compound; space group; theory; interband ε2 (1 eV)
cubic Ta5Co24; #217; ML-r2SCAN; 51.6
monoclinic Sc5Al3Zn3Co2; #12; ML-r2SCAN; 36.9
tetragonal BaAg4As3; #123; ML-r2SCAN; 11.6
triclinic Sn5Al2; #2; ML-r2SCAN; 48.0
monoclinic Hf2Pt3Zn2; #12; ML-r2SCAN; 30.1
hexagonal ErCo6Ge6; #191; ML-r2SCAN; 34.8
tetragonal SrZrC; #129; ML-r2SCAN+rVV10; 17.5
rhombohedral TiIn2Sn; #166; ML-r2SCAN; 45.1
monoclinic Y2Ir2Pb; #12; ML-r2SCAN; 29.7
tetragonal Na6ZnIn; #107; ML-r2SCAN; 27.9
Ti4GaAg; C2/m; ML-r2SCAN; 34.7
orthorhombic Mg3Tb2Sr; #65; ML-r2SCAN; 24.7
tetragonal TaMg3Pd2; #123; ML-r2SCAN; 43.1
tetragonal MnIrAs2; #141; ML-r2SCAN; 30.9
cubic RuP3; #204; ML-r2SCAN; 9.0
Pt3Cu; I4/mmm; ML-r2SCAN; 76
monoclinic Pd2GaAs; #14; ML-r2SCAN; 36.7
tetragonal TbIr2Ga2; #129; ML-r2SCAN; 30.8
tetragonal YMo3Au4; #99; ML-r2SCAN; 38.2
orthorhombic Bi5Pt; #65; ML-r2SCAN; 57
Sc2InSn; P4/mmm; ML-r2SCAN; 21.4
YLi5Si2; Immm; ML-r2SCAN; 11.5
tetragonal Pd7ZnSb2; #139; ML-r2SCAN; 33.2
tetragonal Ni5SiSe2; #139; ML-r2SCAN+rVV10; 28.4
orthorhombic MnCo2In8; #65; ML-r2SCAN; 38.2
tetragonal Mg2In2GaNi2Ir3; #127; ML-r2SCAN; 34.2
tetragonal Y5Bi4Sb; #87; ML-r2SCAN+rVV10; 8.5
tetragonal Ir9Cu2In; #123; ML-r2SCAN; 78
Al32Zn8S5N35; P3; ML-r2SCAN; 0.89
LaPd2Au; R-3m; ML-r2SCAN; 27.9
orthorhombic BaRh2Zn2; #70; ML-r2SCAN; 27.7
rhombohedral Sr3Pd8Cu; #160; ML-r2SCAN; 33.4